# ML estimates

Calculations on amorphous Ge9Te42Se49 with an ML model of a learned potential yield a dens. of 4.85 g/cm3.

With an ML model of a learned potential, we obtain for non-crystalline germanium magnesium oxide (Mg/(Ge+Mg) = 0.17) a dens. of 3.32 g/cm3.

Calculations on non-crystalline Ga–Si–Te (23 at.% Ga, 14 at.% Si and 63 at.% Te) with an ML model of a learned potential yield a dens. of 4.74 g/cm3.

With an ML model of a learned potential, we obtain for amorphous As85Ti15 oxide a dens. of 3.62 g/cm3.

With an ML model of a learned potential, we obtain for non-crystalline Ge–Si–Sb–Se–S (17 at.% Ge, 23 at.% Si, 7 at.% Sb, 10 at.% Se and 43 at.% S) a dens. of 2.70 g/cm3.

With an ML model of a learned potential, we obtain for amorphous As39Si19Se42 a dens. of 3.66 g/cm3.

Calculations on non-crystalline magnesium silicon aluminum oxide (Si/(Mg+Si+Al) = 0.35, Al/(Mg+Si+Al) = 0.28) with an ML model of a learned potential yield a dens. of 2.67 g/cm3.

Calculations on non-crystalline As–Sb–S (20 at.% As, 29 at.% Sb and 51 at.% S) with an ML model of a learned potential yield a dens. of 3.93 g/cm3.